Read every value below as a machine-learned estimate of what the stated method would give, not as a calculation or measurement. Some random noise has been added.

Method: estimated HSE06; property: binding energy (positive if they attract) (between neutral defects); structure: Be on Si's site next to H on N's site in beta-Si3N4 (P63/m); value: 3.5 eV.
Modelling the As_Si-Va_N complex in β-Si₃N₄ (P6₃/m, #176) with estimated HSE06, one finds that the complex binding energy (neutral pair from neutral constituents, positive = bound) is 2.82 eV.
Using estimated HSE06, we find that the complex binding energy (neutral pair from neutral constituents, positive means attraction) for interstitial Na next to interstitial Ta in anatase TiO2 (I41/amd) is 0.1 eV.
The binding energy (positive if they attract) (between neutral defects) obtained with estimated HSE06 for the Cu(i)–Mn(i) pair in zircon-type HfSiO4 is about 0.53 eV.
Estimated binding energy (positive if they attract) (between neutral defects) for a Be_Al-Liᵢ pair in rhombohedral perovskite LaAlO₃ (estimated HSE06): 5.6 eV.
Within the estimated HSE06 approximation, the binding energy E$_{b}$ (neutral pair from neutral constituents, energy released on pairing) for cobalt at the hafnium position adjacent to phosphorus at the oxygen position in ferroelectric orthorhombic hafnium oxide takes the value 4.0 eV.
The pair binding energy (energy of the isolated neutral defects minus that of the neutral pair) for the Zn-on-Te substitution next to the Ta_Te substitutional defect in 1L MoTe<sub>2</sub>, according to estimated HSE06, is 0.6 eV.
The estimated HSE06 complex binding energy (neutral pair from neutral constituents, energy cost of separating the pair) for a pair made of La-site Pt and a B interstitial in hexagonal lanthana (No. 164) is 3.5 eV.
Method: estimated HSE06; property: binding energy (positive if they attract) (between neutral defects); structure: a nearest-neighbor Cu_Sn–Na_i pair in rutile SnO2; value: 2.7 eV.
Note that the estimated HSE06 E$_b$ (> 0 is attractive) for neutral pair from neutral constituents for the ($\mathrm{Bi_{Ga}}$ + $\mathrm{Zr_{i}}$) complex in zinc-blende GaAs is about 1.1 eV.
For vanadium in an interstitial position adjacent to Hf on the In site in InP, we find the estimated HSE06 complex binding energy (neutral pair from neutral constituents, energy released on pairing) to be 0.8 eV.
What does estimated HSE06 give for the complex binding energy for neutral pair from neutral constituents (isolated defects minus complex) of the H_i-Pt_i complex in beta-silicon nitride? 1.97 eV.
